Machine-learning estimates, not calculations

With ML-r2SCAN+rVV10, we obtain for Cu2GeTe3(101) [Imm2] on top of CaO2H2(0001) [P-3m1] (remark: this method failed a lab check: work of separation) an ideal work of separation of 0.3 J/m².
With ML-r2SCAN+rVV10, we obtain for Sb2Te(0001) [P-3m1] on top of Ti5Te4(110) [I4/m] an ideal work of separation of 0.41 J/m².
With ML-r2SCAN+rVV10, we obtain for BaSiO3(001) [P212121] on top of Al4CO4(010) [Cmc21] an ideal work of separation of 0.99 J/m².
Calculations on Pt(111) [Fm-3m] on top of KZnF3(100) [Pm-3m] with ML-r2SCAN+rVV10 (remark: this method failed a lab check: work of separation) yield an ideal work of separation of 0.91 J/m².